Task: estimate the ML-r²SCAN + SOC result for InHfPSe6 (P21/m).
Answer: conduction spin splitting 0.0 meV

Q: What does ML-r²SCAN+rVV10 shifted to the HSE06 gap give for rhombohedral Ga2TlNaCl8 (R-3)?
A: The refractive index at 589 nm (along c) is 1.79.